Neither calculated nor measured, every value below is a machine-learned model's estimate of what the named method would find. Some random noise has been added.

For a vacancy on the O sublattice in LaAlO3 after capturing a single Sc interstitial, we find the estimated HSE06 pair binding strength (energy by which the neutral pair lies below its separate neutral constituents) to be 1.69 eV.
Estimated HSE06 puts the pairwise binding energy for substitutional La on the W site directly beside the Ta-on-W substitution in monolayer WS2 (remark: all defects neutral) at about 0.83 eV.
For the binding energy (cost of moving the two defects far apart, all species neutral) of a single Mo vacancy in the first coordination shell of an added Pt atom on top of the layer in monolayer MoS2, estimated HSE06 yields 5.0 eV.
For a system consisting of substitutional La on the Mo site and one Ag atom in an interstitial position side by side in bulk 2H-MoS2 (remark: all defects neutral), the estimated HSE06 pair binding energy is 1.7 eV.
With estimated HSE06, the pair binding energy for Sb substituting for In in the first coordination shell of an extra Pt atom between lattice sites in InP (remark: all defects neutral) is 1.1 eV.
When a single Hf interstitial directly beside a single Mo interstitial in GaN is treated with estimated HSE06, the defect-pair binding energy (all species neutral, positive for attraction) is about 2.55 eV.
Estimated HSE06 puts the pair binding energy (neutral charge states, negative if unbound) for substitutional P on the Al site adjacent to the Re-on-Al substitution in α-Al2O3 at about 2.68 eV.
The estimated HSE06 result for the pair binding energy of the Pd interstitial as a nearest neighbour of a single As atom replacing Ca in CaF2 (Fm-3m) (remark: all defects neutral) is 1.9 eV.
The neutral binding energy (referenced to the two isolated neutral defects, positive if pairing is favoured) that estimated HSE06 assigns to Ni on the Ca sublattice and Mn occupying one Ca site side by side in fluorite CaF2 is 1.6 eV.
As for the first-neighbour pair formed by an extra vanadium atom on the monolayer and a single H adatom in monolayer MoSe2, the binding energy (drop in energy from two distant neutral defects to one neutral pair) with estimated HSE06 comes out at 1.2 eV.
In estimated HSE06, the binding energy (neutral pair relative to its separate neutral parts, positive if bound) associated with a pair of adjacent defects in monolayer WS2 comprising the Ni_W substitutional defect and substitutional Mo on the W site is about 1.5 eV.
Entry for the Re_La substitutional defect in the first coordination shell of the Na_i defect in La2O3 (P-3m1): estimated HSE06 pair binding energy (neutral charge states, negative if unbound) = 1.43 eV.
